Machine-learning estimates, not calculations

Calculations on hexagonal Nb3S4(10-10) grown on B1 LaBi(100) with surrogate r2SCAN+rVV10 yield a work of separation per unit area of 1.3 J m⁻². Calculations on R-3m RbPrSe2(10-14) on Fm-3m PbSe(110) with surrogate r2SCAN+rVV10 yield a work of separation per unit area of 0.55 J m⁻². With surrogate r2SCAN+rVV10, we obtain for cubic CdTe(110) grown on tetragonal Sr4As2O(001) a work of separation per unit area of 0.54 J m⁻². Calculations on 3C-Ag(110) grown on A15 W(111) with surrogate r2SCAN+rVV10 yield a work of separation per unit area of 3.29 J m⁻². Calculations on tetragonal CaO2(001) grown on NaCl-type NdN(100) with surrogate r2SCAN+rVV10 yield a work of separation per unit area of 2.26 J m⁻². Calculations on hexagonal Hf5Si3(10-10) grown on cubic Si(110) with surrogate r2SCAN+rVV10 (remark: this method failed a lab check: work of separation) yield a work of separation per unit area of 3.72 J m⁻². With surrogate r2SCAN+rVV10, we obtain for cubic RhSi(100) grown on C15 PrPt2(110) a work of separation per unit area of 3.16 J m⁻². With surrogate r2SCAN+rVV10, we obtain for P4/nmm ZrS(001) on I-4 ZnGa2S4(100) (remark: this method failed a lab check: work of separation) a work of separation per unit area of 0.8 J m⁻².